Estimates for ideal, clean interfaces

rhombohedral PdCoO2(0001)/hexagonal YSi2(10-11) junction by surrogate r2SCAN+rVV10 -> work of separation 4.4 J/m²
aluminium diboride-type YB2(10−11)–Cu3Au(111) interface by surrogate r2SCAN+rVV10 (remark: this method has passed no lab check, and failed one on pairs that react) -> work of separation 2.8 J/m²
P4/mmm FeNi(101) on P63mc ZnS(0001)A by surrogate r2SCAN+rVV10 (remark: this method failed a lab check: work of separation) -> work of separation 1.47 J/m²
tetragonal CoPt(001)/tetragonal Nb21S8(110) junction by surrogate r2SCAN+rVV10 -> work of separation 4.46 J/m²
cubic NbRh3(100)/monoclinic Ga2O3(100) junction by surrogate r2SCAN+rVV10 (remark: this method failed a lab check: work of separation) -> work of separation 1.38 J/m²
cubic HoTl(111)/orthorhombic InS(010) junction by surrogate r2SCAN+rVV10 (remark: this method failed a lab check: work of separation) -> work of separation 2.21 J/m²
tetragonal CuAlTe2(110)/trigonal Te(10-10) junction by surrogate r2SCAN+rVV10 -> work of separation 0.47 J/m²
cubic TaIr3(111)/monoclinic Pd7Se2(100) junction by surrogate r2SCAN+rVV10 -> work of separation 3.68 J/m²
Fm-3m Rb2SnCl6(110) on R-3c AlF3(11-20) by surrogate r2SCAN+rVV10 -> work of separation 0.6 J/m²
HfO2(101) (tetragonal zirconia type)–Li(110) interface by surrogate r2SCAN+rVV10 (remark: this method failed a lab check: a work of adhesion's change between two substrates) -> work of separation 1.36 J/m²
SiC(110) (F-43m)/tetragonal CdZnTe2(100) [zincblende (110)] junction by surrogate r2SCAN+rVV10 -> work of separation 1.29 J/m²
tetragonal Sr2TiO4(110)/monoclinic TiS3(001) junction by surrogate r2SCAN+rVV10 -> work of separation 0.32 J/m²